Estimated by a model fitted to DFT

{"compound": "monoclinic HfO2", "system": "O vacancy beside As replacing a Hf atom", "method": "surrogate HSE06", "remark": "shallow levels aren't counted", "ε(-2/-3) referenced to the valence band edge [eV]": 4.79}